Estimated by a model fitted to DFT

[ML-predicted r²SCAN+rVV10] film of TiIr3 (111) on SnO (001) (remark: this method failed a lab check: work of separation): separation work = 1.87 J/m2